Estimates for ideal, clean interfaces

Crystal; Functional; Remark; W_sep [J/m2]
Ni₃Sn₄(20-1) with a Ti₅Al₂C₃(0001) overlayer; ML-estimated r2SCAN+rVV10; -; 3.57
Pd(111) with a fcc Co(110) overlayer; ML-estimated r2SCAN+rVV10; -; 4.03
SrF₂(110) with a Co₂FeAl(110) overlayer; ML-estimated r2SCAN+rVV10; this method failed a lab check: work of separation; 0.68
Co₂FeGa(100) with a Cu₃Au(100) overlayer; ML-estimated r2SCAN+rVV10; -; 3.56